Surrogate-model predictions for possibly hypothetical materials:

Calculations on Ba2CuAu3 [Fmmm] with ML-r²SCAN yield a predicted band gap of 0.0 eV.
With ML-r²SCAN with HSE06 band edges, we obtain for CoAs deposited on Si (100) (remark: this method failed a lab check) an electron barrier of 0.5 eV.
Calculations on the (151) surface of La2PdZn5 [Cmcm] with ML-RPBE yield an adsorption energy of H by RPBE of -0.4 eV.
Calculations on YCu2Sn [P63/mmc] with ML-r²SCAN yield a plasma frequency of 4.3 eV.
Calculations on K2PtS2 [Immm] with ML-r²SCAN yield a bulk modulus of 41 GPa.
With ML-r²SCAN+rVV10, we obtain for amorphous Mg62Ca38 oxide (remark: a learned potential made the glass) a density of 2.9 g/cm³.
With ML-r²SCAN, we obtain for La3Be4Nb3Zn2N12 [P3121] a bulk modulus of 152 GPa.
Calculations on amorphous Sn28Te34Se30S8 with ML-r²SCAN (remark: a learned potential made the glass) yield a static dielectric constant of 25.
With ML-HSE06 with spin–orbit coupling, we obtain for the GaAs0.9375P0.0625/ZnSe0.8125Te0.1875 heterojunction on InP(001) (remark: this method failed a lab check) a hole barrier from the first layer into the second of 0.7 eV.
With ML-r²SCAN, we obtain for Zr2Pd [I4/mmm] a plasma frequency of 4.7 eV.
Calculations on a V_Sn^0 center in In6Ga8Sn [R-3] (Sn-rich growth conditions) with ML-r²SCAN yield a formation energy of 0.4 eV.
With an ML model of a dielectric-dependent hybrid with spin–orbit coupling, we obtain for the PbHf0.25Ti0.75O3/SrHfO3 heterojunction on GdScO3(001) (remark: this method failed a lab check) a hole barrier from the first layer into the second of 1.4 eV.
With ML-r²SCAN+D3, we obtain for a-Te-Sb-Fe (32 at.% Sb and 23 at.% Fe, balance Te) (remark: a learned potential made the glass) a predicted gap without tail states of 1.1 eV.
Calculations on amorphous Si69Ba20Co11 oxynitride with 64% N with ML-r²SCAN (remark: a learned potential made the glass) yield a static dielectric constant of 10.
With ML-HSE06 with spin–orbit coupling, we obtain for the InP/In0.9375Al0.0625As heterojunction on InAs(110) (remark: this method failed a lab check) a hole barrier from the first layer into the second of -0.3 eV.
Calculations on a V_Au^0 center in Sr5SnAu3 [P63/mcm] (Au-rich growth conditions) with ML-r²SCAN yield a formation energy of 1.4 eV.